# Properties predicted by machine learning (not simulated directly)

Crystal; Space group; Functional; Remark; Result
NiGa2Sb3; R3m; ML-PBEsol with spin–orbit coupling; -; electrical resistivity at 300 K 26.9 μΩ cm
Ca4Tl2SnGe2Te9; R-3m; ML-r²SCAN+rVV10; -; predicted Eg 0.70 eV
amorphous Cr48H34Si18 at 2.341 g/cm³; -; ML-r²SCAN+rVV10; a learned potential made the glass; formation energy per atom 0.23 eV atom⁻¹
Na2CrMoO4; P2/m; ML-r²SCAN+U; without LO-TO splitting; top zone-centre optical mode 603 cm^-1